Machine-learning estimates, not calculations

With surrogate r2SCAN+rVV10, we obtain for P63/mmc Ru2B3(10-12) on Pbcn Mo2C(101) a work of separation of 4.8 J/m².
With surrogate r2SCAN+rVV10, we obtain for Mg$_{2}$Sn(110) [Fm$\bar{3}$m] with a PbTe(110) [Fm$\bar{3}$m] overlayer a work of separation of 1 J/m².
Calculations on R-3m PtTe(0001) on P-1 Bi4O7(010) with surrogate r2SCAN+rVV10 (remark: this method failed a lab check: work of separation) yield a work of separation of 0.3 J/m².
With surrogate r2SCAN+rVV10, we obtain for OsSb$_{2}$(110) [Pnnm] with a Sn(100) [I4$_{1}$/amd] overlayer (remark: this method failed a lab check: work of separation) a work of separation of 0.9 J/m².
With surrogate r2SCAN+rVV10, we obtain for In$_{2}$Si$_{2}$O$_{7}$(010) [C2/m] with a Pt(111) [Fm$\bar{3}$m] overlayer (remark: this method failed a lab check: work of separation) a work of separation of 1.6 J/m².
Calculations on R-3c GaF3(0001) on R-3m KLaTe2(0001) with surrogate r2SCAN+rVV10 yield a work of separation of 0.7 J/m².
With surrogate r2SCAN+rVV10, we obtain for TlBiTe$_{2}$(0001) [R$\bar{3}$m] with an Al$_{5}$C$_{3}$N(0001) [P6$_{3}$/mmc] overlayer a work of separation of 0.5 J/m².
Calculations on KHgF$_{3}$(100) [Pm$\bar{3}$m] with a BaSe(100) [Fm$\bar{3}$m] overlayer with surrogate r2SCAN+rVV10 yield a work of separation of 1.8 J/m².
Calculations on Au(001) on Ti2N(111) (anti-rutile structure) with surrogate r2SCAN+rVV10 (remark: this method has passed no lab check, and failed one on pairs that react) yield a work of separation of 2.9 J/m².
Calculations on GeTe(11$\bar{2}$0) [R3m] with an AuSn(0001) [P6$_{3}$/mmc] overlayer with surrogate r2SCAN+rVV10 (remark: this method failed a lab check: work of separation) yield a work of separation of 1.1 J/m².
With surrogate r2SCAN+rVV10, we obtain for Pt$_{5}$Se$_{4}$(001) [P2$_{1}$/c] with a HfN(100) [Fm$\bar{3}$m] overlayer a work of separation of 2.2 J/m².
Calculations on CuNbO$_{3}$(110) [C2/m] with a BaZnOS(110) [Cmcm] overlayer with surrogate r2SCAN+rVV10 yield a work of separation of 1.3 J/m².